formula	space group	system	method	remark	result
YRh2	P6_3/mmc, hexagonal	(21-30) facet	ML-r²SCAN	-	work function 3.65 eV
amorphous Mo63Al27P10 oxide	-	-	ML-r²SCAN	a learned potential made the glass	static dielectric constant 8.5
a-Hf0.6Si0.4O1.22N0.52–GaP interface	-	-	ML-r2SCAN with hybrid band edges	a learned potential made the glass; this method failed a lab check	electron barrier 1.48 eV
CaNa3Hg4	P4/mbm, tetragonal	-	ML-r²SCAN	-	estimated band gap 0.00 eV